Predictions of a model fitted to DFT for possibly hypothetical materials (not simulated directly)

We ran ML-r2SCAN on glassy 79.8TeO2-9.3Al2O3-10.9ZnO (mol%) (remark: a learned potential made the glass) and found that its static dielectric constant is 16.9. When NdPaO4 (I4_1/amd) is calculated with ML-TASK (remark: 4f levels left out), the estimated band gap is 3.64 eV. We ran ML-HSE06 on SrYCuSe3 (Cmcm) and found that its electronic permittivity is 6.30. When TlY3F10 (P1) is calculated with ML-HSE06, the estimated band gap is 6.44 eV. When a platinum(111)/fluorite-structured thorium dioxide (110) stack is calculated with ML-r2SCAN+rVV10 with HSE06 band edges, the electron barrier is 3.98 eV. When amorphous Se16Zn84 is calculated with ML-r2SCAN+rVV10 (remark: a learned potential made the glass), the formation energy is -0.10 eV/atom. When amorphous Si35In13Te52 is calculated with ML-r2SCAN with HSE06's shift (remark: a learned potential made the glass; this method failed a lab check), the estimated Tauc gap is 0.99 eV. We ran ML-r2SCAN with HSE06 band edges on pentavanadium trisilicide in contact with c-BN(001) (remark: this method failed a lab check) and found that its electron barrier is 3.08 eV.